# A fitted model's guesses for possibly hypothetical materials (not simulated directly)

1. Sn3RuC4F32 in Pmmn: ML-r2SCAN+rVV10 effective mass of a hole (m*<sub>h</sub>) 42 m₀